These calculated values have been blurred a little, so none is exact

corundum (Al₂O₃), Mg_Al–Cuᵢ / approximate HSE (remark: Mg_Al–Cu_i(+2) can rearrange into a lower defect; Mg_Al–Cu_i can rearrange into a lower defect) / pair binding energy (Fermi level at the valence band maximum, positive means attraction) 0.6 eV
4H-SiC, V_Si–Hᵢ / approximate HSE (remark: v_Si–H_i can rearrange into a lower defect; v_Si(-4) may not be converged; v_Si can rearrange into a lower defect) / pair binding energy (Fermi level at the conduction band minimum, positive means attraction) 3.01 eV